Estimated by a model fitted to DFT

1. tetragonal CuAu(101)/cubic CuAu3(100) interface: ML-r²SCAN+rVV10 work of separation 2.75 J/m²
2. orthorhombic SrNbO3(010)/cubic BaZrO3(100) interface: ML-r²SCAN+rVV10 (remark: this method failed a lab check: work of separation) work of separation 2.87 J/m²
3. cubic ScRh3(100)/cubic LaMg3(110) interface: ML-r²SCAN+rVV10 work of separation 3.9 J/m²
4. cubic RbGeI3(110)/orthorhombic Ag2SO4(011) interface: ML-r²SCAN+rVV10 work of separation 0.4 J/m²
5. tetragonal In(101)/cubic TbTe(100) interface: ML-r²SCAN+rVV10 work of separation 0.83 J/m²
6. I4/mcm Hf2Ge(101) on I4/mcm Ir3Si(001): ML-r²SCAN+rVV10 work of separation 4.91 J/m²
7. cubic YNi2(100)/cubic RuS2(100) interface: ML-r²SCAN+rVV10 (remark: this method failed a lab check: work of separation) work of separation 2.45 J/m²
8. Ni(111)–orthorhombic perovskite-structured LaInO3(001) interface: ML-r²SCAN+rVV10 (remark: this method failed a lab check: a work of adhesion's change between two substrates) work of separation 1.89 J/m²
9. Zr(0001)–Mo-terminated cubic perovskite-structured SrMoO3(001) interface: ML-r²SCAN+rVV10 (remark: this method has passed no lab check, and failed one on pairs that react) work of separation 3.74 J/m²
10. Rh(111)–TaN(11−20) (ε-TaN type) interface: ML-r²SCAN+rVV10 (remark: this method has passed no lab check, and failed one on pairs that react) work of separation 2.95 J/m²
11. cubic InTe(100)/cubic SnTe(110) interface: ML-r²SCAN+rVV10 (remark: this method failed a lab check: work of separation) work of separation 0.53 J/m²
12. R-3m PdCoO2(01-15) on I4/mmm In(110): ML-r²SCAN+rVV10 work of separation 2.55 J/m²
13. cubic ZrN(100)/monoclinic In2Ge2O7(010) interface: ML-r²SCAN+rVV10 (remark: this method failed a lab check: work of separation) work of separation 2.24 J/m²
14. rhombohedral Bi(01-12)/trigonal GeO2(10-11) interface: ML-r²SCAN+rVV10 (remark: this method failed a lab check: work of separation) work of separation 0.89 J/m²
15. Pm-3m VTc(110) on P3121 GeO2(10-10): ML-r²SCAN+rVV10 (remark: this method failed a lab check: work of separation) work of separation 3.3 J/m²
16. K(110) on MgWO4(−111) (wolframite structure): ML-r²SCAN+rVV10 (remark: this method failed a lab check: a work of adhesion's change between two substrates) work of separation 0.73 J/m²
17. Y(0001)–orthorhombic perovskite-structured CaZrO3(001) interface: ML-r²SCAN+rVV10 (remark: this method failed a lab check: a work of adhesion's change between two substrates) work of separation 1.79 J/m²
18. P21/c Co2Al9(001) on P63/mmc La(0001): ML-r²SCAN+rVV10 work of separation 2.54 J/m²
19. orthorhombic ZrSi2(010)/monoclinic Bi2O3(010) interface: ML-r²SCAN+rVV10 (remark: this method failed a lab check: work of separation) work of separation 1.7 J/m²
20. hexagonal Ni3N(11-21)/rhombohedral Ca2PI(10-14) interface: ML-r²SCAN+rVV10 (remark: this method failed a lab check: work of separation) work of separation 1.54 J/m²
21. orthorhombic V3B4(110)/rhombohedral Sr2NI(11-20) interface: ML-r²SCAN+rVV10 (remark: this method failed a lab check: work of separation) work of separation 1.55 J/m²
22. trigonal TiTe2(0001)/cubic RuAl(111) interface: ML-r²SCAN+rVV10 work of separation 2 J/m²
23. cubic LaMg(100)/rhombohedral KErTe2(10-11) interface: ML-r²SCAN+rVV10 (remark: this method failed a lab check: work of separation) work of separation 0.91 J/m²
24. cubic ScB12(100)/cubic ScSe(100) interface: ML-r²SCAN+rVV10 work of separation 2.03 J/m²
25. Na(110) on O-ended PtCoO2(01−11) (delafossite structure): ML-r²SCAN+rVV10 (remark: this method has passed no lab check, and failed one on pairs that react) work of separation 1.83 J/m²
26. cubic ScPd3(111)/hexagonal CrSb(0001) interface: ML-r²SCAN+rVV10 work of separation 1.93 J/m²
27. R-3m CsICl2(01-12) on F-43m ZnSe(110): ML-r²SCAN+rVV10 work of separation 0.33 J/m²
28. cubic IrAs3(100)/cubic Si(100) interface: ML-r²SCAN+rVV10 work of separation 2.01 J/m²
29. cubic TiC(100)/tetragonal TiAl(101) interface: ML-r²SCAN+rVV10 work of separation 2.92 J/m²
30. trigonal Zr5Te6(11-20)/hexagonal Mn5Ge3(10-10) interface: ML-r²SCAN+rVV10 work of separation 1.7 J/m²
31. rhombohedral NiS(11-20)/tetragonal Pd4S(100) interface: ML-r²SCAN+rVV10 work of separation 2.21 J/m²
32. orthorhombic YGe3(010)/trigonal Te(10-10) interface: ML-r²SCAN+rVV10 (remark: this method failed a lab check: work of separation) work of separation 1.81 J/m²